Output of a DFT surrogate for possibly hypothetical materials (not first-principles results).

C7H13BF3N (No. 11) by ML-r²SCAN+rVV10 → conduction-band effective mass 3.7 m_0
Ta3O6N (No. 9) by ML-r2SCAN meta-GGA → conduction-band effective mass 1.00 m_0
BiV2O5 (No. 14) by ML-r²SCAN+U → conduction-band effective mass 5.6 m_0
Li2Si10Se3 (No. 2) by ML-r²SCAN+rVV10 → conduction-band effective mass 0.36 m_0
Ca3As2P (No. 189) by ML-r²SCAN+rVV10 → conduction-band effective mass 0.244 m_0
Mg31NiO32 (No. 221) by ML-r²SCAN+U → conduction-band effective mass 22.2 m_0
SnNi(AsO4)2 (No. 11) by ML-r²SCAN+U → conduction-band effective mass 0.40 m_0
Y2Sc7Al6BiO24 (No. 2) by ML-r2SCAN meta-GGA → conduction-band effective mass 4.0 m_0